formula, symmetry, method, remark, result
Sr2Sn5N8, Cm, ML-r2SCAN meta-GGA, -, predicted energy gap 1.0 eV
CuMo on amorphous ZrO2 with 2 O/nm² between them, -, ML-r2SCAN meta-GGA, a learned potential made the glass; this method failed a lab check, "Φ_m,eff 4.2 eV"
NbIr on InGaAs2(001), -, ML-r2SCAN meta-GGA, -, interfacial energy γ 1.0 J m-2
I4/mmm MoSi2(001) on Pm-3m FeRh(111), -, ML-r2SCAN+rVV10, this method failed a lab check, W_sep 4.5 J m-2